Q: What does ML-DFT-r2SCAN give for hexagonal Rb3SmSi2O7 in P6_3/mcm, #193 (remark: 4f levels left out)?
A: The estimated smallest direct gap is 4.28 eV.

Task: estimate the ML-r²SCAN+rVV10 result for P63/mmc BN(0001) on I41/amd BaCu2O2(100).
Answer: minimum distance across the interface d_min 2.37 Å

Q: What does ML-DFT-r2SCAN give for hexagonal Ca5Np15V14Se6 (calcium neptunium vanadium selenide) in P-6m2, #187?
A: The Im(ε) at 633 nm is 22.4.

Q: What does ML-r²SCAN+SOC give for SrCaPoO in P-1?
A: The spin-orbit-induced spin splitting in the valence band is 0.00 meV.